Estimates, from a fitted model

# ML-estimated C_13 [GPa]; ML-estimated highest optical phonon frequency [THz]
Ce8Bi1.95Sb0.05S15: 38 9.2
SrBa(CO3)2: 40 46
Mg0.96Cu0.04H2O2: 9 120
Mo5P3: 180 14
FeBrF: 21 12
Nd2Bi5AsBr2O12: 41 21
Er0.3Pr0.7 [P6_3/mmc]: 19 3.8
F2: 2.7 33
Ho2Se2S: 42 8.0
Cs0.95Rb0.05NiCl3: 10 9.7
GaBrF: 9 16
PdC2: 79 40
Tm0.8Tb0.2: 25 4.0
LiIn3GaI9Cl4: 7.8 11
KNaSeO4: 20 27
CeScSb3: 40 6.4
InAs0.5N0.5: 70 14
NaPr0.9La0.1Se2: 23 5.5
ZrSO4: 48 35
ErSn2Pd2: 100 6.3
Ge0.99Ce0.01O2 [P42/nmc]: 59 27
EuSn2Ge2WS10: 18 13